Estimates for ideal, clean interfaces

Zn(0001) on MgGa2O4(001) (spinel structure) was studied in ML-r2SCAN+rVV10 (remark: this method failed a lab check: a work of adhesion's change between two substrates), where its W<sub>sep</sub> equals 0.57 J/m².

Within ML-r2SCAN+rVV10, YPd<sub>3</sub>(110) deposited on CuInS<sub>2</sub>(103) (remark: this method failed a lab check: work of separation) is found to have a W<sub>sep</sub> of 2.23 J/m².

Within ML-r2SCAN+rVV10, Ti<sub>2</sub>InN(0001) deposited on WC(10-11) is found to have a W<sub>sep</sub> of 5.15 J/m².

P4/mbm Hf3Ge2(110) on Pm-3m ZrRu(100) was studied in ML-r2SCAN+rVV10, where its W<sub>sep</sub> equals 5.19 J/m².

Pnma Co2Si(001) on P6/mmm NbAu2(10-10) was studied in ML-r2SCAN+rVV10, where its W<sub>sep</sub> equals 4.41 J/m².

Within ML-r2SCAN+rVV10, PrPt<sub>2</sub>(100) deposited on AuZn(111) is found to have a W<sub>sep</sub> of 2.84 J/m².

AuSn<sub>4</sub>(110) deposited on Ba<sub>3</sub>In<sub>2</sub>O<sub>6</sub>(001) was studied in ML-r2SCAN+rVV10 (remark: this method failed a lab check: work of separation), where its W<sub>sep</sub> equals 0.91 J/m².

NdGa<sub>2</sub>(0001) deposited on MoP(0001) was studied in ML-r2SCAN+rVV10, where its W<sub>sep</sub> equals 3.62 J/m².

La(001) in contact with B-terminated aluminium diboride-structured AlB<sub>2</sub>(0001) was studied in ML-r2SCAN+rVV10 (remark: this method has passed no lab check, and failed one on pairs that react), where its W<sub>sep</sub> equals 3.55 J/m².

Pd(001) on HfO2(101) (tetragonal zirconia structure) was studied in ML-r2SCAN+rVV10 (remark: this method failed a lab check: a work of adhesion's change between two substrates), where its W<sub>sep</sub> equals 1.36 J/m².

cubic PbTiO<sub>3</sub>(100) deposited on ZnGa<sub>2</sub>Se<sub>4</sub>(100) was studied in ML-r2SCAN+rVV10, where its W<sub>sep</sub> equals 0.34 J/m².

Within ML-r2SCAN+rVV10, Na(110) in contact with Nb-terminated 211 MAX-structured Nb<sub>2</sub>AlC(0001) (remark: this method has passed no lab check, and failed one on pairs that react) is found to have a W<sub>sep</sub> of 1.46 J/m².